Estimated by a model fitted to DFT

## Fd-3m Bi2Ru2O7(111)/Fm-3m HfO2(111)
ML-predicted r²SCAN+rVV10 results
remark: this method failed a lab check: work of separation
work of separation (WoS): 2.1 J/m²

## Fd-3m HfW2(110)/Cmcm YGe3(010)
ML-predicted r²SCAN+rVV10 results
work of separation (WoS): 4.23 J/m²

## Pm-3m SrHg(110)/Pnma Ir3Si4(100)
ML-predicted r²SCAN+rVV10 results
work of separation (WoS): 1.96 J/m²

## Fm-3m Co(111)/P4/nmm ZrSiS(001)
ML-predicted r²SCAN+rVV10 results
work of separation (WoS): 1.83 J/m²